# Neural-network predictions (not first-principles results)

When Sn2Zn3Rh2 in P6_3/mmc is calculated with ML-DFT-r2SCAN, the absorption cross section per unit volume of a small sphere in water from 700 to 1350 nm is 6.40 μm²/μm³.
We ran ML-DFT-r2SCAN on Al4ZnGe2Ir3 in P3 and found that its absorption cross section per unit volume of a small sphere in water from 700 to 1350 nm is 6.10 μm²/μm³.
When Ga3Fe4Si3Ir6 in P-4m2 is calculated with ML-DFT-r2SCAN, the absorption cross section per unit volume of a small sphere in water from 700 to 1350 nm is 4.45 μm²/μm³.
When Sc2NbB6 in P6/mmm is calculated with ML-DFT-r2SCAN, the absorption cross section per unit volume of a small sphere in water from 700 to 1350 nm is 7.80 μm²/μm³.
When La2YPd2AgGa3 in P1 is calculated with ML-DFT-r2SCAN, the absorption cross section per unit volume of a small sphere in water from 700 to 1350 nm is 5.11 μm²/μm³.
We ran ML-DFT-r2SCAN on Rh10Ru9Cu6Ga10 in Cmc2_1 and found that its absorption cross section per unit volume of a small sphere in water from 700 to 1350 nm is 3.97 μm²/μm³.
We ran ML-DFT-r2SCAN on Zr2Ir2Zn in P4/mbm and found that its absorption cross section per unit volume of a small sphere in water from 700 to 1350 nm is 5.32 μm²/μm³.
When BiZnGa5 in P4/mmm is calculated with ML-DFT-r2SCAN, the absorption cross section per unit volume of a small sphere in water from 700 to 1350 nm is 1.09 μm²/μm³.
We ran ML-DFT-r2SCAN on Li9LaGa9Co9Cu2 in Pmm2 and found that its absorption cross section per unit volume of a small sphere in water from 700 to 1350 nm is 5.01 μm²/μm³.
When GeInGa4 in C2/m is calculated with ML-DFT-r2SCAN, the absorption cross section per unit volume of a small sphere in water from 700 to 1350 nm is 2.10 μm²/μm³.
When Sn12GaSc2Mg3 in P2_1/m is calculated with ML-DFT-r2SCAN, the absorption cross section per unit volume of a small sphere in water from 700 to 1350 nm is 2.31 μm²/μm³.
When Pd2AuSi3 in Pmc2_1 is calculated with ML-DFT-r2SCAN, the absorption cross section per unit volume of a small sphere in water from 700 to 1350 nm is 6.01 μm²/μm³.